Estimates for ideal, clean interfaces

cubic YZn(110) on top of cubic ZrN(100) by surrogate r2SCAN+rVV10 => ideal work of separation 1.99 J/m2
α-Ti₃AlC₂(0001) on top of monoclinic Lu₂WO₆(001) by surrogate r2SCAN+rVV10 (remark: this method failed a lab check: work of separation) => ideal work of separation 3.44 J/m2
orthorhombic Pt₂Ge₃(001) on top of fcc Ac(111) by surrogate r2SCAN+rVV10 => ideal work of separation 2.57 J/m2
tetragonal PaAs₂(001) on top of cubic SrZrO₃(110) by surrogate r2SCAN+rVV10 (remark: this method failed a lab check: work of separation) => ideal work of separation 1.59 J/m2
tetragonal Ta₅Ge₃(110) on top of L12 ScRh₃(100) by surrogate r2SCAN+rVV10 => ideal work of separation 5.46 J/m2
hexagonal Ru(101̄0) on top of β-MoTe₂(001) by surrogate r2SCAN+rVV10 => ideal work of separation 1.99 J/m2
cubic NbC(100) on top of SiO₂(110) [I4̄2d] by surrogate r2SCAN+rVV10 (remark: this method failed a lab check: work of separation) => ideal work of separation 1.3 J/m2
L10 NbIr(101) on top of rhombohedral La₄Ti₃O₁₂(0001) by surrogate r2SCAN+rVV10 (remark: this method failed a lab check: work of separation) => ideal work of separation 2.15 J/m2
orthorhombic CaAg(010) on top of hexagonal WN(101̄0) by surrogate r2SCAN+rVV10 => ideal work of separation 1.78 J/m2
tetragonal Nb₃Si(110) on top of hexagonal Ti(0001) by surrogate r2SCAN+rVV10 => ideal work of separation 4.42 J/m2
Fm-3m Ir(100) on I41/amd Mo2N(001) by surrogate r2SCAN+rVV10 => ideal work of separation 4.77 J/m2
hexagonal Hf₅Ge₃(101̄0) on top of antifluorite K₂Te(110) by surrogate r2SCAN+rVV10 (remark: this method failed a lab check: work of separation) => ideal work of separation 0.96 J/m2